Estimates, from a fitted model

Table. ML-estimated modulus of compression [GPa].
Mn3Zn2N, 117
AgIn(GeO$_{3}$)$_{2}$, 115
NaCl-type hafnium monoxide, 225
Tm$_{4}$N$_{5}$, 166
Ta0.37W0.63B, 333
Cr0.6Mn0.57Zn0.03Fe0.6Co0.6Ni0.6O4, 177
SrNaF$_{3}$, 55
In$_{2}$NiSe$_{4}$, 36.0